Neural-network predictions for known or invented materials (not simulated directly)

an ML model of a dielectric-dependent hybrid+SOC run on β-Al0.75In0.25GaO3/β-Al0.75Ga1.25O3 on β-AlGaO3(001) (remark: this method failed a lab check) finished: valence band offset (first layer relative to the second layer) = 0.08 eV